Machine-learning estimates, not calculations

α-quartz SiO2, first-neighbour pair formed by Ga occupying one O site and Fe on the Si sublattice by ML-HSE06 (remark: shallow levels aren't counted) => ε(+2/+1) referenced to the valence band edge 1.87 eV
anatase TiO2, nearest-neighbour pair of the Cu_i defect and the Co_i defect by surrogate HSE06 (remark: shallow levels aren't counted) => ε(+3/+2) − E_V 2.63 eV